Estimated by a model fitted to DFT

thorium mononitride (100) on a sodium telluride (110) substrate | surrogate r2SCAN+rVV10 (remark: this method failed a lab check: work of separation) | work of separation W_sep: 0.6 J/m2
BaTiSi₃O₉(0001) on a neodymium oxyselenide (0001) substrate | surrogate r2SCAN+rVV10 | work of separation W_sep: 1.5 J/m2
potassium iodide (100) on a zinc-blende boron nitride (100) substrate | surrogate r2SCAN+rVV10 | work of separation W_sep: 0.3 J/m2
praseodymium dihydride (111) on a hafnium(0001) substrate | surrogate r2SCAN+rVV10 | work of separation W_sep: 2.2 J/m2
Fdd2 TiP2S6(100) on Fm-3m BaO(100) | surrogate r2SCAN+rVV10 | work of separation W_sep: 0.3 J/m2
lanthanum antimonide (100) on a molybdenum disilicide (101) substrate | surrogate r2SCAN+rVV10 | work of separation W_sep: 1.6 J/m2
lanthanum oxyfluoride (001) on a potassium telluride (111) substrate | surrogate r2SCAN+rVV10 | work of separation W_sep: 0.4 J/m2
thallium hexachloroplatinate (100) on a barium ditelluride (112) substrate | surrogate r2SCAN+rVV10 | work of separation W_sep: 0.4 J/m2
nickel antimonide (0001) on a hafnium(101̄0) substrate | surrogate r2SCAN+rVV10 | work of separation W_sep: 3.9 J/m2
zirconium diboride (101̄1) on a potassium chloride (100) substrate | surrogate r2SCAN+rVV10 (remark: this method failed a lab check: work of separation) | work of separation W_sep: 0.5 J/m2
silver gallium telluride (110) on a cesium hexafluorogermanate (110) substrate | surrogate r2SCAN+rVV10 | work of separation W_sep: 0.2 J/m2
P-6m2 TaN(10-11) on F-43m ZnSe(110) | surrogate r2SCAN+rVV10 (remark: this method failed a lab check: work of separation) | work of separation W_sep: 2.4 J/m2